Estimated by a model fitted to DFT

HfZrO4 in Pc, nearest-neighbor Be_i–C_i pair, chemically ordered alloy by ML-HSE06 (remark: shallow levels aren't counted) → transition level above valence band (+2/0) 3.09 eV
2H-MoS2, nearest-neighbor Mn_Mo–Re_Mo pair by surrogate HSE06 (remark: shallow levels aren't counted) → transition level above valence band (0/-1) 1.41 eV
InGaZnO4 in P2/m, nearest-neighbor P_In–Sr_Zn pair, chemically ordered alloy by estimated HSE06 → binding energy (positive if they attract) (Fermi level at mid-gap) 0.4 eV
monoclinic ZrO2 in P21/c, As on O's site next to Sn on Zr's site by ML-predicted HSE06 (remark: shallow levels aren't counted) → transition level above valence band (+7/+5) 0.73 eV